Compound	Space group	Functional	Position of the reflectivity dip [nm]
Sc4Ni2Al5	P2/m	ML-r2SCAN	458
CuPNi2	I-4m2	ML-r2SCAN	528
Sr2InGe	I-4	ML-r²SCAN+rVV10	488
orthorhombic Pt₉Os₂₀Ta₃	Cmmm, #65	ML-r2SCAN	513
orthorhombic PtCr₄Se₃	Cmmm, #65	ML-r2SCAN	516
orthorhombic Cu₆Ga₂SiGeC₆	C222, #21	ML-r2SCAN	518
Sc2FeGa	P4/mmm	ML-r2SCAN	538
tetragonal Be₁₂Ba	I4/mmm, #139	ML-r2SCAN	523
Hf3Sc4U9Ni2Pt2	Fm-3m	ML-r2SCAN	501
monoclinic PdTa₆	C2/m, #12	ML-r2SCAN	416
CaPrNi2P2	P63/mmc	ML-r2SCAN	445
cubic AlInPt	F-43m, #216	ML-r2SCAN	430
tetragonal Rh₂In₂Ba	I4/mmm, #139	ML-r2SCAN	522
tetragonal RuCoZrSi₂	I-4m2, #119	ML-r2SCAN	468
tetragonal PtTi₄Zr	P4/mmm, #123	ML-r2SCAN	401
orthorhombic HfSb	Fddd, #70	ML-r2SCAN	475
Y2SrAgN	P4/mmm	ML-r2SCAN	611
monoclinic Au₃Cu₂Pt	C2/m, #12	ML-r2SCAN	509
cubic In₂Ir₆B	Fm-3m, #225	ML-r2SCAN	627
rhombohedral AuV₃Mg₄	R-3m, #166	ML-r2SCAN	537
orthorhombic InCu₃Sr₂	Fmmm, #69	ML-r2SCAN	487
RbBaLi10Se8	Immm	ML-r²SCAN+rVV10	599
cubic HgAgFr₂F₆	Fm-3m, #225	ML-r2SCAN	530
orthorhombic Pt₂GeTe	Pmmn, #59	ML-r2SCAN	451
Sc6MgAg5	Immm	ML-r2SCAN	475
Ta2CuSi2P2W	I-4	ML-r2SCAN	539
AlCeSe2	P-3m1	ML-r²SCAN+rVV10	525
TlHf4Se4S4	F-43m	ML-r2SCAN	613
orthorhombic Al₃Rh₂V	Cmcm, #63	ML-r2SCAN	475
monoclinic Rh₅CoW₂	P2, #3	ML-r2SCAN	601
rhombohedral In₂Pt₃S₂	R-3m, #166	ML-r2SCAN	460
hexagonal Ru₃SrGe₂	P6₃/mmc, #194	ML-r2SCAN	485